Machine-learning estimates, not calculations

Formula & Space group & Case & Theory & Result \\
\hline
alpha-quartz SiO2 & P3221 & Al on Si's site next to interstitial Li & ML-estimated hybrid DFT (HSE06) & E$_{bind}$ ((Al$_{\mathrm{Si}}$-Li$_{\mathrm{i}}$)$^{•}$ from Al$_{\mathrm{Si}}^{×}$ + Li$_{\mathrm{i}}^{•}$, isolated defects minus complex) 0.27 eV \\
β-Ga2O3 & C2/m & Li on Ga's site next to interstitial Ga & surrogate hybrid DFT (HSE06) & E$_{bind}$ (E$_{F}$ at midgap, isolated defects minus complex) 4.16 eV \\
baddeleyite-type HfO$_{2}$ & - & complex of a Nb substitutional on Hf and a P substitutional on Hf & surrogate hybrid DFT (HSE06) & E$_{bind}$ ((Nb$_{\mathrm{Hf}}$-P$_{\mathrm{Hf}}$)$^{×}$ from Nb$_{\mathrm{Hf}}^{×}$ + P$_{\mathrm{Hf}}^{×}$, isolated defects minus complex) 0.43 eV \\
3C-SiC & - & complex of a Ru substitutional on C and the Be interstitial & estimated hybrid DFT (HSE06) & E$_{bind}$ (E$_{F}$ at midgap, isolated defects minus complex) -0.15 eV \\
diamond cubic Si & Fd-3m & Pt on Si's site next to interstitial Mn & estimated hybrid DFT (HSE06) & E$_{bind}$ (E$_{F}$ at the VBM, isolated defects minus complex) 0.46 eV \\
GaN & - & complex of a Si substitutional on N and a Zn substitutional on Ga & ML-hybrid DFT (HSE06) & E$_{bind}$ ((Si$_{\mathrm{N}}$-Zn$_{\mathrm{Ga}}$)′′ from Si$_{\mathrm{N}}$′ + Zn$_{\mathrm{Ga}}$′, isolated defects minus complex) -0.49 eV \\
zinc-blende CdTe & F-43m & B on Cd's site next to Na on Cd's site & estimated hybrid DFT (HSE06) & E$_{bind}$ ((B$_{\mathrm{Cd}}$-Na$_{\mathrm{Cd}}$)$^{×}$ from B$_{\mathrm{Cd}}^{•}$ + Na$_{\mathrm{Cd}}$′, isolated defects minus complex) 0.46 eV \\
monoclinic ZrO$_{2}$ & - & complex of a P substitutional on O and an Y substitutional on Zr & ML-hybrid DFT (HSE06) & E$_{bind}$ ((P$_{\mathrm{O}}$-Y$_{\mathrm{Zr}}$)$^{••••}$ from P$_{\mathrm{O}}^{•••••}$ + Y$_{\mathrm{Zr}}$′, isolated defects minus complex) 1.28 eV \\